compound	space group	functional	result
monoclinic Au2MnNiSe6	No. 15	ML-r2SCAN+U	formation energy with SOC -0.25 eV per atom
Na2CdPtO4	P2/m	ML-r2SCAN shifted to the HSE06 gap+SOC	direct absorption onset at α = 10 μm⁻¹ 3.86 eV
monoclinic C12H18N6O	No. 15	ML-r2SCAN+rVV10 shifted to the HSE06 gap	index of refraction n for 589 nm light 1.81
Be4Zn4SnHg3S13	P4/mmm	ML-r2SCAN+rVV10	volume per atom 19.6 Å³/atom